| Formula | Functional | Remark | Energy of formation ΔE_f [eV atom⁻¹] |
|---|---|---|---|
| a-Si₅₅C₄₅ (at.%, 2.608 g/cc) | ML-r2SCAN+rVV10 | a learned potential made the glass | 0.25 |
| amorphous Al44Bi43Te13 oxide | ML-r2SCAN+rVV10 | a learned potential made the glass | -2.11 |
| a-In₈Ge₈As₂₀Se₆₄ | ML-r2SCAN+rVV10 | a learned potential made the glass | -0.17 |
| amorphous Ca52Si41Zn7 oxide | ML-r2SCAN+rVV10 | a learned potential made the glass | -3.14 |
| amorphous Al40Si36B24 oxide | ML-r2SCAN+rVV10 | a learned potential made the glass | -2.92 |
| a-Ge₂₉As₁₅Te₅₆ | ML-r2SCAN+rVV10 | a learned potential made the glass | 0.07 |
| amorphous Zn35Te34W17Sn14 oxide | ML-r2SCAN+rVV10 | a learned potential made the glass | -1.66 |
| a-Cr₂₃Zr₁₈Si₅₉ | ML-r2SCAN | a learned potential made the glass | -0.15 |
| a-(SiO₂)₀.₅₄(Al₂O₃)₀.₂₂₇(CaO)₀.₂₃₃ | ML-r2SCAN+rVV10 | a learned potential made the glass | -3.15 |
| amorphous Al74Ta16Co10 oxide | ML-r2SCAN+rVV10 | a learned potential made the glass | -3.09 |
| a-B₄C₉₁N₅ (3.057 g/cc) | ML-r2SCAN+rVV10 | a learned potential made the glass | 0.54 |
| a-Bi₂₃Sb₂₉Se₄₈ | ML-r2SCAN+rVV10 | a learned potential made the glass | -0.22 |
| amorphous Ni73Zr23Te4 | ML-r2SCAN | a learned potential made the glass | -0.28 |
| a-(PbO)₀.₇₆₁(Al₂O₃)₀.₁₃₆(SiO₂)₀.₁₀₂ | ML-r2SCAN+rVV10 | a learned potential made the glass | -1.95 |
| Nb₇₃As₉B₁₈ amorphous alloy (3.052 g/cc) | ML-r2SCAN+rVV10 | a learned potential made the glass | 0.07 |
| a-(B₂O₃)₀.₇₅₄(HfO₂)₀.₁₂₃(SiO₂)₀.₁₂₃ | ML-r2SCAN+rVV10 | a learned potential made the glass | -2.67 |
| a-Hf₀.₆₉Zr₀.₁₁Si₀.₁Al₀.₁O₀.₇₈N₀.₇₈ | ML-r2SCAN+rVV10 | a learned potential made the glass | -2.57 |
| a-(SnO₂)₀.₄₇₂(ZnO)₀.₄₀₄(In₂O₃)₀.₁₂₄ | ML-r2SCAN+rVV10 | a learned potential made the glass | -1.71 |
| a-Fe₇₀N₃₀ (at.%) | ML-r2SCAN | a learned potential made the glass | 0.05 |
| a-(ZnO)₀.₅₈₈(SnO₂)₀.₃₄₂(In₂O₃)₀.₀₄₈(Ga₂O₃)₀.₀₂₁ | ML-r2SCAN+rVV10 | a learned potential made the glass | -1.68 |
| a-(La₂O₃)₀.₄₃₇(SiO₂)₀.₄₁₃(Al₂O₃)₀.₁₅₁ | ML-r2SCAN+rVV10 | a learned potential made the glass | -3.51 |
| a-(K₂O)₀.₆₄₉(SiO₂)₀.₂₄₆(Ga₂O₃)₀.₀₆₁(Bi₂O₃)₀.₀₄₄ | ML-r2SCAN+rVV10 | a learned potential made the glass | -2.11 |
| a-Hf₀.₈₅Y₀.₀₉La₀.₀₆O₁.₁₂₈N₀.₅₃₁ | ML-r2SCAN+rVV10 | a learned potential made the glass | -3.08 |
| Co₅₀Zr₂₆Sc₁₆Al₈ amorphous alloy | ML-r2SCAN | a learned potential made the glass | -0.13 |
| a-Ge₁₉Sb₁₃Se₅₀S₁₈ | ML-r2SCAN+rVV10 | a learned potential made the glass | -0.19 |
| amorphous N88Na12 oxide | ML-r2SCAN+rVV10 | a learned potential made the glass | -1.16 |
| Al₅₈Ta₄₂ amorphous alloy (2.386 g/cc) | ML-r2SCAN+rVV10 | a learned potential made the glass | 0.09 |
| a-(GeO₂)₀.₄₄₆(TeO₂)₀.₄₁₁(La₂O₃)₀.₁₄₃ | ML-r2SCAN+rVV10 | a learned potential made the glass | -2.02 |
| a-Al₁₈Te₄₈Se₃₄ | ML-r2SCAN+rVV10 | a learned potential made the glass | -0.23 |
| amorphous B59Ti35Nb6 | ML-r2SCAN | a learned potential made the glass | -0.54 |
| a-Si₂₃B₁₆C₄₈N₁₃ (at.%, 2.681 g/cc) | ML-r2SCAN+rVV10 | a learned potential made the glass | 0.07 |
| amorphous Ge42Sn5Ta34P19 | ML-r2SCAN+rVV10 | a learned potential made the glass | -0.10 |